# Values estimated by a neural network for known or invented materials

ML-HSE06 + spin-orbit coupling run on interface of AlP₀.₁₈₇₅Sb₀.₈₁₂₅ with In₀.₀₆₂₅Al₀.₅Ga₀.₄₃₇₅Sb grown on InAs(110) finished: predicted band gap E_g of the second layer = 1.1 eV